Machine-learning estimates, not calculations

Task: estimate the ML-estimated r2SCAN+rVV10 result for a NdGa2 (10-12) [P6/mmm]/In (101) [I4/mmm] junction.
Answer: separation work 1.68 J m⁻²

Q: What does ML-estimated r2SCAN+rVV10 give for a RhSi (100) [P213]/PtIn2 (110) [Fm-3m] junction?
A: The separation work is 2.15 J m⁻².

Q: What does ML-estimated r2SCAN+rVV10 give for Pt3Sn (111) deposited on ZrSi2 (001) (remark: this method has passed no lab check, and failed one on pairs that react)?
A: The ideal work of separation (W_sep) is 3.35 J m⁻².

Q: What does ML-estimated r2SCAN+rVV10 give for P4/nmm Ba2OTe(001) on Pnma Sb2S3(100)?
A: The separation work is 0.31 J m⁻².